Estimated by a model fitted to DFT

| Compound | Theory | Remark | Result |
|---|---|---|---|
| Zr2InN(0001) (P63/mmc) on an Ag2F(01-11) (P-3m1) substrate | ML-predicted r2SCAN+rVV10 | - | interface separation energy 3.66 J m⁻² |
| DyH2(111) (Fm-3m) on a K3Bi(0001) (P63/mmc) substrate | ML-predicted r2SCAN+rVV10 | this method failed a lab check: work of separation | interface separation energy 0.51 J m⁻² |
| SiO2(001) (I-42d) on a SrNiF6(10-10) (R-3m) substrate | ML-predicted r2SCAN+rVV10 | - | interface separation energy 1.55 J m⁻² |
| SrCO3(101) (Pnma) on a Ga2O3(01-12) (R-3c) substrate | ML-predicted r2SCAN+rVV10 | - | interface separation energy 1.06 J m⁻² |
| P63/mmc Hf2S(10-12) on I4/mcm Ni2B(110) | ML-predicted r2SCAN+rVV10 | - | interface separation energy 4.35 J m⁻² |
| MoS2(0001) (R3m) on a Li2Se(111) (Fm-3m) substrate | ML-predicted r2SCAN+rVV10 | - | interface separation energy 0.27 J m⁻² |
| Al(001)/PtSi(111) stack | ML-predicted r2SCAN+rVV10 | this method has passed no lab check, and failed one on pairs that react | work of interfacial separation per unit area 2.57 J m⁻² |
| NbPd3(101) (I4/mmm) on a Sb2Te(0001) (P-3m1) substrate | ML-predicted r2SCAN+rVV10 | - | interface separation energy 2.96 J m⁻² |